{"formula": "AgC2S2O6F6 (2L)", "xc": "ML-r2SCAN+rVV10", "remark": "this method failed a lab check", "work of separation [J/m²]": 0.157}
{"formula": "TlSiTe (2L)", "xc": "ML-r2SCAN+rVV10", "remark": "this method failed a lab check", "work of separation [J/m²]": 0.312}
{"formula": "bilayer Ta2PtS6", "xc": "ML-r2SCAN+rVV10", "remark": "this method failed a lab check", "work of separation [J/m²]": 0.342}
{"formula": "Ac2TeSe2 (2L)", "xc": "ML-r2SCAN+rVV10", "remark": "this method failed a lab check", "work of separation [J/m²]": 0.299}